formula; symmetry; case; functional; remark; result
Ta3AlC2; P6_3/mmc, #194; -; ML-r2SCAN; -; plasma frequency ω_p 1.7 eV
C3N; P6322; N migration by the interstitial mechanism, path: the easiest; ML-r²SCAN on a learned potential's paths; -; E_mig 0.8 eV
Sc3Pd2Al4; C2/m; -; ML-r2SCAN; -; plasma frequency ω_p 3.2 eV
In24Al8AsP31; R3m; As on In's site, in the growth that favours it most; ML-r²SCAN with HSE06 band edges; further charges may be stable; energy of defect formation with the Fermi level at the gap centre 1.6 eV
La4IrS2Ge; P2/m, #10; -; ML-r²SCAN+rVV10; -; shear modulus μ 33 GPa
NbO(AsO4); P4/n, #85; Ti_Nb; ML-r²SCAN with HSE06 band edges; further charges may be stable; transition level ε(0/+) measured from the VBM 1.4 eV
LaInO3/NaNbO3 heterojunction, strained to LaInO3 (001); -; -; an ML model of a dielectric-dependent hybrid + spin-orbit coupling; this method failed a lab check; valence band offset E_v(LaInO3) − E_v(NaNbO3) -0.2 eV
BaGdMg2P7; C2/c, #15; Si_P; ML-HSE06; further charges may be stable; transition level ε(0/+) measured from the VBM 0.3 eV
CuIn2O(TeO3)3; R3, #146; neutral V_Cu, Cu-rich; ML-r2SCAN; -; defect formation enthalpy ΔH_f 3.0 eV
Mg3In3GaFe2O12; R3m; neutral Ga vacancy, Ga-rich; ML-r2SCAN; -; defect formation enthalpy ΔH_f 8.5 eV
Mg2Zn3HgS6; P1, #1; -; ML-r²SCAN and r²SCAN+rVV10; -; clamped-ion dielectric permittivity ε(∞) 5.1
Sr2Pd2Ga; C2/c, #15; -; ML-r2SCAN; -; bulk modulus 56 GPa